Approximate values from a learned model for materials that may not exist (not first-principles results):

Calculations on Pca21 ZrO2(100) on R-3m Ca2PI(10-11) with ML-r2SCAN+rVV10 with HSE06 band edges yield a valence band discontinuity ΔE$_v$ (positive if higher in the film) of -3.67 eV.
Calculations on a monoclinic TaON (11-1)/double perovskite Ca$_3$WO$_6$ (010) heterostructure with ML-r2SCAN+rVV10 with HSE06 band edges yield a valence band discontinuity ΔE$_v$ (positive if higher in the film) of 1.65 eV.
Calculations on a rhombohedral Sr$_2$NI (0001)/ferroelectric orthorhombic HfO$_2$ (110) heterostructure with ML-r2SCAN+rVV10 with HSE06 band edges yield a valence band discontinuity ΔE$_v$ (positive if higher in the film) of 0.73 eV.
With ML-r2SCAN+rVV10 with HSE06 band edges, we obtain for F-43m GaP(100) on Fm-3m Na2Te(110) a valence band discontinuity ΔE$_v$ (positive if higher in the film) of 0.76 eV.